Properties predicted by machine learning for known or invented materials (not first-principles results)

Cd2SnSiAs4 (I-4, #82), Al(Sn) by ML-r2SCAN+rVV10 with HSE06 band edges (remark: further charges may be stable) -> trap level Et − Ev (0/-) 0.01 eV
Mg3ZnO4 (Pmmm, #47), N(O) by ML-hybrid DFT (HSE06) (remark: further charges may be stable) -> trap level Et − Ev (0/-) 1.60 eV
CuHg2GaS4 (I-4), Ag on Hg's site by ML-r2SCAN with HSE06 band edges (remark: further charges may be stable) -> trap level Et − Ev (0/-) 0.03 eV
wurtzite-stannite Cu2MgSiS4, Al(Mg) by ML-DD-RSH-CAM (remark: further charges may be stable) -> trap level Et − Ev (0/-) 3.39 eV
KTbS2 (R-3m, #166), P(S) by ML-hybrid DFT (HSE06) (remark: further charges may be stable; 4f levels left out) -> trap level Et − Ev (0/-) 1.31 eV
RbZn2(BO3)Cl2 (R32, #155), Li(Zn) by ML-r2SCAN with HSE06 band edges (remark: further charges may be stable) -> trap level Et − Ev (0/-) 1.77 eV
Sc2UO6 (P42/mnm, #136), Mn(Sc) by ML-hybrid DFT (HSE06) (remark: further charges may be stable) -> trap level Et − Ev (0/-) 2.29 eV
Al3In2Cu3GeS8 (P21), interstitial Cu by ML-r2SCAN+rVV10 with HSE06 band edges (remark: further charges may be stable) -> trap level Et − Ev (0/-) 1.90 eV
LuVO4 (P21/c), V on Lu's site by ML-r2SCAN with HSE06 band edges (remark: further charges may be stable) -> trap level Et − Ev (0/-) 3.86 eV
Cs3Cd2VSe6 (C2/c, #15), N(Se) by ML-DD-RSH-CAM (remark: further charges may be stable) -> trap level Et − Ev (0/-) 1.26 eV
Cu2Ga2SeS3 (C2, #5), N(S) by ML-r2SCAN with HSE06 band edges (remark: further charges may be stable) -> trap level Et − Ev (0/-) 0.29 eV
NaGa3Te5 (R32, #155), C(Te) by ML-r2SCAN with HSE06 band edges (remark: further charges may be stable) -> trap level Et − Ev (0/-) 0.65 eV